Approximate values from a learned model for known or invented materials (not first-principles results):

ML-r2SCAN+rVV10 predicts that TaZr₃S₈ (R3m, No. 160) has a largest phonon DOS gap of 10 cm⁻¹.